# Machine-learning estimates for materials that may not exist (not calculations)

Task: estimate the ML-HSE06 with spin–orbit coupling result for the ZnO/Mg0.125Cd0.1875Zn0.6875O heterojunction, strained to GaN (0001) (remark: this method failed a lab check).
Answer: barrier height for holes going from ZnO to Mg0.125Cd0.1875Zn0.6875O 0.05 eV

Task: estimate the ML-DFT-r2SCAN result for amorphous Fe0.69Zr0.15Co0.07P0.09 (remark: a learned potential made the glass; the modulus is about 15% above a fully relaxed glass's).
Answer: modulus of elasticity in tension 132 GPa

Task: estimate the ML-r2SCAN with HSE06 band edges result for a lithium-for-magnesium substitution (Li_Mg) in monoclinic Bi2MgO4 in C2/m, monoclinic (at the chemical potential limit most favorable to the defect) (remark: further charges may be stable).
Answer: defect formation energy at mid-gap 0.40 eV

Task: estimate the ML-DFT-r2SCAN result for AgAl9P4Se8 in C2.
Answer: bulk modulus B0 58 GPa

Q: What does an ML model of a dielectric-dependent hybrid with spin–orbit coupling give for the Bi0.5La0.5ScO3/Na0.5K0.5NbO3 heterojunction, strained to NdGaO3 (001) (remark: this method failed a lab check)?
A: The barrier height for holes going from La0.5Bi0.5ScO3 to K0.5Na0.5NbO3 is 1.11 eV.

Task: estimate the ML-r2SCANh result for triclinic Na4Ge11N15 in P-1, triclinic.
Answer: static relative permittivity 11.7

Task: estimate the ML-DFT-HSE06 result for monoclinic LaCBrN2 in Cm, monoclinic.
Answer: high-frequency dielectric constant 4.08

Q: What does ML-r2SCAN+rVV10 give for orthorhombic Sc5Sb4O in Immm, orthorhombic?
A: The plasma frequency is 2.49 eV.